Estimated by a model fitted to DFT

estimated r2SCAN+rVV10 predicts that cubic NiAl(110) on a tetragonal AgInS2(110) substrate (remark: this method failed a lab check: work of separation) has an ideal work of separation (W_sep) of 1.41 J/m2. estimated r2SCAN+rVV10 gives wurtzite CuI(10-10) on a monoclinic GeS2(001) substrate an ideal work of separation (W_sep) of 0.16 J/m2. estimated r2SCAN+rVV10 predicts that Im-3m Nb(111) on Fm-3m ZrO2(111) (remark: this method failed a lab check: work of separation) has an ideal work of separation (W_sep) of 1.89 J/m2. estimated r2SCAN+rVV10 gives monoclinic Ta2Te3(20-1) on a rhombohedral RbYS2(0001) substrate (remark: this method failed a lab check: work of separation) an ideal work of separation (W_sep) of 0.28 J/m2. estimated r2SCAN+rVV10 gives hexagonal WN(0001) on a tetragonal TeO2(110) substrate (remark: this method failed a lab check: work of separation) an ideal work of separation (W_sep) of 3.59 J/m2. estimated r2SCAN+rVV10 predicts that orthorhombic Ag3Sn(100) on a rhombohedral RbSmO2(0001) substrate (remark: this method failed a lab check: work of separation) has an ideal work of separation (W_sep) of 0.37 J/m2. estimated r2SCAN+rVV10 predicts that hexagonal LaCu2(0001) on a palmierite-type Ba3V2O8(0001) substrate (remark: this method failed a lab check: work of separation) has an ideal work of separation (W_sep) of 0.52 J/m2. estimated r2SCAN+rVV10 gives rhombohedral PdCoO2(0001) on an orthorhombic AlGaN2(100) [wurtzite (11-20)] substrate (remark: this method failed a lab check: work of separation) an ideal work of separation (W_sep) of 3.49 J/m2. estimated r2SCAN+rVV10 gives Fm-3m Au(111) on Fd-3m SrPd2(111) an ideal work of separation (W_sep) of 2.16 J/m2. estimated r2SCAN+rVV10 predicts that monoclinic ZrTe3(001) on a rock-salt ErAs(100) substrate has an ideal work of separation (W_sep) of 0.63 J/m2. estimated r2SCAN+rVV10 predicts that tetragonal BiOBr(001) on a cubic MgAl2O4(100) substrate has an ideal work of separation (W_sep) of 0.74 J/m2. estimated r2SCAN+rVV10 gives P6222 NbGe2(10-11) on Fd-3m LaPt2(111) an ideal work of separation (W_sep) of 2.85 J/m2. estimated r2SCAN+rVV10 gives orthorhombic Pd7Se4(010) on a Ruddlesden-Popper Ba2ZrS4(001) substrate (remark: this method failed a lab check: work of separation) an ideal work of separation (W_sep) of 1.04 J/m2. estimated r2SCAN+rVV10 predicts that orthorhombic PtGe(001) on a hexagonal Zn(10-10) substrate has an ideal work of separation (W_sep) of 1.74 J/m2. estimated r2SCAN+rVV10 gives cubic MgAu(110) on a TiSi2(010) [Cmcm] substrate an ideal work of separation (W_sep) of 2.09 J/m2. estimated r2SCAN+rVV10 gives P63/mmc Mo2GaC(0001) on Fm-3m NiSi2(110) an ideal work of separation (W_sep) of 4.39 J/m2.